Surrogate-model predictions

* Pm-3m HoRh(110) on Cmc21 MoP2(111): ML-r2SCAN+rVV10 work of separation per unit area 3.06 J/m2